# Surrogate-model predictions (not calculations)

| Crystal | Space group | Method | Electronic permittivity |
|---|---|---|---|
| Ba2Cu2VF12 | P-1 | ML-r²SCAN+U and HSE06 | 2.6 |